Learned estimates of DFT results for real and hypothetical materials.

Q: What does ML-r²SCAN give for Hf$_{3}$Co$_{4}$C$_{5}$ in R$\bar{3}$m, rhombohedral?
A: The room-temperature resistivity is 51 μΩ cm.